{"formula": "potassium aluminum nickel hydride (K2AlNiH2)", "sg": "C2/c, monoclinic", "xc": "ML-r2SCAN+SOC", "valence spin splitting coefficient α [eV Å]": 0.0000}
{"formula": "rubidium zinc iodide (Rb2ZnI4)", "sg": "P21/m, monoclinic", "xc": "ML-r2SCAN+SOC", "valence spin splitting coefficient α [eV Å]": 0.0000}
{"formula": "strontium gadolinium silver telluride (SrGdAgTe3)", "sg": "C2/m, monoclinic", "xc": "ML-r2SCAN+SOC", "valence spin splitting coefficient α [eV Å]": 0.0000}
{"formula": "potassium niobium fluoride (KNbF6)", "sg": "R-3, rhombohedral", "xc": "ML-r2SCAN+SOC", "valence spin splitting coefficient α [eV Å]": 0.0000}
{"formula": "LaAsS4", "sg": "P-1", "xc": "ML-r2SCAN+SOC", "valence spin splitting coefficient α [eV Å]": 0.0000}
{"formula": "Mg6SrBa2As3N3", "sg": "P21, monoclinic", "xc": "ML-r2SCAN+SOC", "valence spin splitting coefficient α [eV Å]": 0.1569}
{"formula": "Y2Ag3ScS6", "sg": "C2/m", "xc": "ML-r2SCAN+SOC", "valence spin splitting coefficient α [eV Å]": 0.0000}
{"formula": "sodium zirconium tin telluride (Na2ZrSnTe4)", "sg": "P2/c, monoclinic", "xc": "ML-r2SCAN+SOC", "valence spin splitting coefficient α [eV Å]": 0.0000}